Pnnm RuAs2(010) on Fd-3m Ge(100)
functional: ML-r2SCAN+rVV10 with HSE06 band edges
valence band offset E$_{v}$(RuAs$_{2}$) − E$_{v}$(Ge): -1.07 eV

cubic AgBr(100) on top of hexagonal BaAgP(10$\bar{1}$0)
functional: ML-r2SCAN+rVV10 with HSE06 band edges
valence band offset E$_{v}$(AgBr) − E$_{v}$(BaAgP): -1.68 eV

Pm-3m KNiF3(100) on R-3c Ga2O3(01-12), fit 2
functional: ML-r2SCAN+rVV10 with HSE06 band edges
valence band offset E$_{v}$(KNiF$_{3}$) − E$_{v}$(Ga$_{2}$O$_{3}$): -0.72 eV

tetragonal BaHfN$_{2}$(001) on top of cubic Si(100), lattice match 4
functional: ML-r2SCAN+rVV10 with HSE06 band edges
valence band offset E$_{v}$(BaHfN$_{2}$) − E$_{v}$(Si): -0.50 eV

antifluorite Na$_{2}$O(111) on top of hexagonal InN(11$\bar{2}$0)
functional: ML-r2SCAN+rVV10 with HSE06 band edges
valence band offset E$_{v}$(Na$_{2}$O) − E$_{v}$(InN): -0.78 eV

Pm-3m PbTiO3(110) on Cc Cu2SiS3(010)
functional: ML-r2SCAN+rVV10 with HSE06 band edges
valence band offset E$_{v}$(PbTiO$_{3}$) − E$_{v}$(Cu$_{2}$SiS$_{3}$): -1.85 eV

cubic C(100) on top of rhombohedral MoS$_{2}$(0001)
functional: ML-r2SCAN+rVV10 with HSE06 band edges
valence band offset E$_{v}$(C) − E$_{v}$(MoS$_{2}$): -0.92 eV

cubic NaCl(100) on top of spinel MgSc$_{2}$S$_{4}$(110), lattice match 2
functional: ML-r2SCAN+rVV10 with HSE06 band edges
valence band offset E$_{v}$(NaCl) − E$_{v}$(MgSc$_{2}$S$_{4}$): -1.67 eV

cubic GaSb(110) on top of monoclinic Ga$_{2}$O$_{3}$(100)
functional: ML-r2SCAN+rVV10 with HSE06 band edges
valence band offset E$_{v}$(GaSb) − E$_{v}$(Ga$_{2}$O$_{3}$): 3.29 eV

tetragonal BiOF(001) on top of spinel MgIn$_{2}$S$_{4}$(100)
functional: ML-r2SCAN+rVV10 with HSE06 band edges
valence band offset E$_{v}$(BiOF) − E$_{v}$(MgIn$_{2}$S$_{4}$): -1.28 eV

cubic CsF(100) on top of monoclinic BiS$_{2}$(10$\bar{1}$)
functional: ML-r2SCAN+rVV10 with HSE06 band edges
valence band offset E$_{v}$(CsF) − E$_{v}$(BiS$_{2}$): -2.55 eV

cubic CaTe(100) on top of orthorhombic SrZrO$_{3}$(101)
functional: ML-r2SCAN+rVV10 with HSE06 band edges
valence band offset E$_{v}$(CaTe) − E$_{v}$(SrZrO$_{3}$): 3.41 eV